Predictions of a model fitted to DFT (not calculations)

Ta<sub>2</sub>NbTe<sub>6</sub> (P-31m) by ML-DFT-r2SCAN (remark: without LO-TO splitting) => top zone-centre optical mode 224 cm⁻¹
Zn<sub>2</sub>GeO<sub>3</sub> (P4/nmm) by ML-DFT-HSE06 (remark: without LO-TO splitting) => top zone-centre optical mode 738 cm⁻¹
RhGa<sub>3</sub> (P4<sub>2</sub>/mnm) by ML-DFT-r2SCAN (remark: without LO-TO splitting) => top zone-centre optical mode 298 cm⁻¹
Sr<sub>8</sub>Cr<sub>6</sub>O<sub>19</sub> (C2) by ML-r²SCAN+U (remark: without LO-TO splitting) => top zone-centre optical mode 783 cm⁻¹
Cs2FeO4 (Pnma) by ML-r²SCAN+U (remark: without LO-TO splitting) => top zone-centre optical mode 901 cm⁻¹
LuMoN<sub>3</sub> (I4<sub>1</sub>md) by ML-DFT-r2SCAN (remark: without LO-TO splitting) => top zone-centre optical mode 988 cm⁻¹
Ca<sub>2</sub>PdScN<sub>6</sub> (P2<sub>1</sub>/c) by ML-DFT-r2SCAN (remark: without LO-TO splitting) => top zone-centre optical mode 1652 cm⁻¹
SrSnO<sub>2</sub> (P2<sub>1</sub>/m) by ML-DFT-r2SCAN (remark: without LO-TO splitting) => top zone-centre optical mode 614 cm⁻¹
ordered FeGe<sub>2</sub>Te<sub>2.4</sub>Se<sub>1.6</sub> (C2/m) by ML-DFT-r2SCAN (remark: without LO-TO splitting) => top zone-centre optical mode 254 cm⁻¹
CaLaFeSnO6 (Pc) by ML-r²SCAN+U (remark: without LO-TO splitting) => top zone-centre optical mode 697 cm⁻¹
Ba<sub>2</sub>CaO<sub>3</sub> (Immm) by ML-DFT-r2SCAN (remark: without LO-TO splitting) => top zone-centre optical mode 375 cm⁻¹
Fe11O16 (P-4m2) by ML-r²SCAN+U (remark: without LO-TO splitting) => top zone-centre optical mode 692 cm⁻¹